Be4PaN4 (space group P4/nbm) / ML-r²SCAN (remark: without LO-TO splitting) / ω_max(Γ): 925 cm-1
GaSnTaO6 (space group Pnc2) / ML-r²SCAN (remark: without LO-TO splitting) / ω_max(Γ): 824 cm-1
Al3VO7 (space group R3m) / ML-r²SCAN (remark: without LO-TO splitting) / ω_max(Γ): 1036 cm-1
Sr3Sc3Ge2AsO14 (space group P1) / ML-r²SCAN (remark: without LO-TO splitting) / ω_max(Γ): 827 cm-1
Sr2Ca2Al2H2S3O3 (space group I4mm) / ML-r²SCANh (remark: without LO-TO splitting) / ω_max(Γ): 1514 cm-1
Be3WN4 (space group I-42m) / ML-r²SCAN (remark: without LO-TO splitting) / ω_max(Γ): 934 cm-1
Ba2Nd2ZnW2O12 (space group R-3) / ML-r²SCAN (remark: without LO-TO splitting) / ω_max(Γ): 831 cm-1
KGdGe2O6 (space group C2/c) / ML-PBEsol+U (remark: without LO-TO splitting) / ω_max(Γ): 872 cm-1
La6Hf3MnCd2O18 (space group P-1) / ML-r²SCAN+U (remark: without LO-TO splitting) / ω_max(Γ): 673 cm-1
Sr2V2InMo4S14 (space group P1) / ML-r²SCAN (remark: without LO-TO splitting) / ω_max(Γ): 439 cm-1
Sr3Ca3Ti2Ge4O18 (space group P1) / ML-r²SCAN (remark: without LO-TO splitting) / ω_max(Γ): 866 cm-1
SrLa4Ti4O15 (space group P3c1) / ML-r²SCAN (remark: without LO-TO splitting) / ω_max(Γ): 794 cm-1
YLuZr2Ag2S8 (space group Imma) / ML-r²SCAN (remark: without LO-TO splitting) / ω_max(Γ): 353 cm-1
Ca4VO6 (space group R-3c) / ML-r²SCAN (remark: without LO-TO splitting) / ω_max(Γ): 648 cm-1
CaGa7Co3 (space group Pm-3m) / ML-r²SCAN (remark: without LO-TO splitting) / ω_max(Γ): 300 cm-1
Sr12Sn4OS15 (space group P21) / ML-r²SCAN (remark: without LO-TO splitting) / ω_max(Γ): 369 cm-1
La4N2O2Se (space group C2/m) / ML-r²SCAN+rVV10 (remark: without LO-TO splitting) / ω_max(Γ): 568 cm-1
AlGe3N5 (space group P21) / ML-r²SCANh (remark: without LO-TO splitting) / ω_max(Γ): 953 cm-1
BaMg2Al2N4 (space group Cm) / ML-HSE06 (remark: without LO-TO splitting) / ω_max(Γ): 759 cm-1
La3In3B2TiO14 (space group P321) / ML-r²SCAN (remark: without LO-TO splitting) / ω_max(Γ): 1093 cm-1
Li4Be3(RuO4)3N (space group P-43n) / ML-r²SCAN (remark: without LO-TO splitting) / ω_max(Γ): 1031 cm-1
CuInGeS4 (space group I-4) / ML-r²SCAN (remark: without LO-TO splitting) / ω_max(Γ): 377 cm-1
Mg5Bi10S12O8 (space group P1) / ML-r²SCAN (remark: without LO-TO splitting) / ω_max(Γ): 589 cm-1
YbRu2Ge2 (space group C2/m) / ML-r²SCAN (remark: without LO-TO splitting) / ω_max(Γ): 280 cm-1